Within ML-r²SCAN with HSE06 band edges, the Ga$_{2}$AsSb(110)/Ir$_{2}$P interface (remark: this method failed a lab check) is found to have an E$_{c}$ − E$_{F}$ at the interface of 0.1 eV. the InAlP$_{2}$(001)/ScAs interface was studied in ML-r²SCAN with HSE06 band edges (remark: this method failed a lab check), where its E$_{c}$ − E$_{F}$ at the interface equals 1.1 eV. the InGaAs$_{2}$(001)/WN interface was studied in ML-r²SCAN with HSE06 band edges (remark: this method failed a lab check), where its E$_{c}$ − E$_{F}$ at the interface equals -0.2 eV. the InAlAs$_{2}$(001)/YAu interface was studied in ML-r²SCAN with HSE06 band edges (remark: this method failed a lab check), where its E$_{c}$ − E$_{F}$ at the interface equals 0.2 eV. the 3C-SiC(001)/La$_{5}$Si$_{3}$ interface was studied in ML-r²SCAN with HSE06 band edges (remark: this method failed a lab check), where its E$_{c}$ − E$_{F}$ at the interface equals 0.4 eV. Er5Si3 on Ge(110) was studied in ML-r²SCAN with HSE06 band edges (remark: this method failed a lab check; 4f levels left out), where its E$_{c}$ − E$_{F}$ at the interface equals 0.5 eV. the β-Ga$_{2}$O$_{3}$(001)/Pd$_{3}$Sn interface was studied in ML-r²SCAN with HSE06 band edges (remark: this method failed a lab check), where its E$_{c}$ − E$_{F}$ at the interface equals 1.2 eV. Within ML-r²SCAN with HSE06 band edges, PdBi2 on Si(110), with segregated Y (remark: this method failed a lab check) is found to have an E$_{c}$ − E$_{F}$ at the interface of 0.5 eV. Within ML-r²SCAN with HSE06 band edges, the AlP(110)/Ni$_{3}$Sn$_{4}$ interface (remark: this method failed a lab check) is found to have an E$_{c}$ − E$_{F}$ at the interface of 0.9 eV. the 3C-SiC(110)/PtAl$_{2}$ interface was studied in ML-r²SCAN with HSE06 band edges (remark: this method failed a lab check), where its E$_{c}$ − E$_{F}$ at the interface equals 0.9 eV. the AlSb(110)/Ti$_{3}$AlC$_{2}$ interface was studied in ML-r²SCAN with HSE06 band edges (remark: this method failed a lab check), where its E$_{c}$ − E$_{F}$ at the interface equals 0.8 eV. the Si(001)/VP$_{4}$ interface, with segregated Ti was studied in ML-r²SCAN with HSE06 band edges (remark: this method failed a lab check), where its E$_{c}$ − E$_{F}$ at the interface equals 0.3 eV.